- NiGeMoO₄ (Imma): ML-r2SCAN+U magnetization M 0.000 Bohr magnetons per atom
- Fe₄CoNi₁₂Te₃W (Cm): ML-DFT (r2SCAN) magnetization M 0.820 Bohr magnetons per atom
- CoCr₅V₆ (Immm): ML-r2SCAN+rVV10 magnetization M 0.169 Bohr magnetons per atom
- GaZnHfSc (P4mm): ML-DFT (r2SCAN) magnetization M 0.001 Bohr magnetons per atom